Estimates, from a fitted model

ML-estimated energy gap [electron volts]
Rb0.93Cs0.07F: 9.99
In0.3Ga0.7Sb (F-43m): 0.48
EuSbO4: 3.71
SnGaNaS4: 2.78
Ba4In1.8Ga0.2Te2Se5: 1.93
Ga2SmP3O12: 6.12
BeNaB2HO5: 6.87
MnGe0.8Pb1.2Te4: 0.39
Yb2HgS4: 2.12
ZrFeLiO4: 2.23
NaIn2.3Ga0.7S5: 2.70
BiLiSeO: 1.03
Sc4Sr3O9: 5.44
Ba3N2: 0.82
Nd4Ge3Se12: 1.52
K2Cd3B16O28: 4.51
Ge2OsP2: 0.84
GaI0.13Br0.87 (C2/m): 2.31
Mo0.99Fe0.01S2: 1.82
Ag2FeSnSe4 (I-42m): 1.03
K2CdGe0.2Si1.8O6: 4.77
VBaRbS4: 2.03
Li0.2Cd0.96Sn0.04Si2 (I4_122): 0.87
In8S7.61Te7.39: 1.26
Cs0.06Na6.94Co2O6 (C2/c): 0.61
CdBaGeSe4: 2.55
K2Co0.95Cu0.05Br4: 3.04
Cu1.2Li0.8O: 2.60
Ca1.28Nd0.72CoO4: 1.35
Sn2Zn3Cs2S8: 3.00
Sb0.2As0.8SBr: 2.25
Li2Na2C: 1.73